Properties predicted by machine learning for real and hypothetical materials

Compound  Space group  Functional  Remark  Result
tetragonal CeCoAs₂  P4/nmm, no. 129  ML-r²SCAN  -  solar-weighted absorptance of an optically thick sample 42.9 %
tetragonal Mg₄BiAsO  I4mm, no. 107  ML-r²SCAN shifted to the HSE06 gap  -  ideal solar conversion efficiency of a 0.5 micron thick PV cell without phonon-assisted absorption 18.5 %
tetragonal Sc₄Au₃Pt  I4/mmm, no. 139  ML-r²SCAN  -  imaginary part of the interband dielectric function at 1 eV 10.1
V2InAu  P4mm  ML-r²SCAN  -  energy span of the magnon dispersion 490 meV
tetragonal Sm₈ZrNb₇Cu₈  P4̄, no. 81  ML-r²SCAN  4f moments left out  absolute DOS spin polarization at EF 2.4 %
tetragonal BeCdSi₂P₄  I4̄, no. 82  ML-r²SCAN  -  maximum longitudinal piezoelectric coefficient d33* 0.5 pC/N
trigonal ordered LaSeI₀.₅Cl₀.₅  P3m1, no. 156  ML-r²SCAN shifted to the HSE06 gap + SOC  -  refractive index at 589 nm (E ⊥ c) 2.46
tetragonal KMg₂Bi₂Ru  I422, no. 97  ML-r²SCAN  -  imaginary part of the interband dielectric function at 1 eV 12.3
tetragonal Ga₂PoSe₄  I4/m, no. 87  ML-r²SCAN+rVV10  -  electron effective mass in the ab plane 0.36 m0
rhombohedral Sr₃Bi(BO₃)₃  R3̄, no. 148  ML-r²SCAN shifted to the HSE06 gap  -  589 nm birefringence 0.032
orthorhombic Hf₂Ir₃Pd₃  Pmmm, no. 47  ML-r²SCAN  -  reflectivity (633 nm) 48.6 %
interface of AlAs₀.₈₇₅Sb₀.₁₂₅ with MgS₀.₄₃₇₅Se₀.₅₆₂₅, strained to InP (001)  -  ML-HSE06 + SOC  -  predicted Eg(AlAs₀.₈₇₅Sb₀.₁₂₅) 1.58 eV
orthorhombic AgAu₂Zn₈  Immm, no. 71  ML-r²SCAN  -  solar-weighted absorptance of an optically thick sample 21.6 %
SrAgP  P63/mmc  ML-r²SCAN+rVV10  -  isochoric specific heat capacity (298 K) 0.313 J g⁻¹ K⁻¹
monoclinic SrPdCu₁₁  C2/m, no. 12  ML-r²SCAN  -  average interband ε₂ between 800 and 2500 nm 43.3
rhombohedral Ag₂CoTi₃S₈  R3̄m, no. 166  ML-r²SCAN  -  bulk resistivity × electron mean free path 56.7 ×10⁻¹⁶ Ω m²
tetragonal BaSi₂Se₅  I4̄2d, no. 122  ML-r²SCAN and r²SCAN+rVV10  -  n 2.31
tetragonal ScPaNi₁₂As₂  I4̄m2, no. 119  ML-r²SCAN  -  ρ0λ along the best axis 17.2 ×10⁻¹⁶ Ω m²
triclinic K₂SrGa₂As₂O₂  P1̄, no. 2  ML-HSE06  -  n 2.31
monoclinic MnAs₂F₈  C2/m, no. 12  ML-r²SCAN+rVV10  -  DOS effective mass m*_DOS (holes) 10.0 m0
orthorhombic Ca₂ZrPd₄Ge₃  Pmma, no. 51  ML-r²SCAN  -  imaginary part of the interband dielectric function at 1.25 eV 22.2
orthorhombic MgAl₂Te₄  Amm2, no. 38  ML-r²SCAN + SOC  -  spin-splitting energy ΔE (VB) 0.00 meV
hexagonal ScCo₃Zn₂  P6/mmm, no. 191  ML-r²SCAN  -  optical dielectric constant (real part, 633 nm) -4.7
Rb4Hf3Te16  C2/c  ML-r²SCAN+rVV10 shifted to the HSE06 gap  -  589 nm birefringence 1.35